# ML estimates

Ir2Zr3Te3 (P-62m) / ML-DFT-r2SCAN / Re εr at 633 nm wavelength 11.5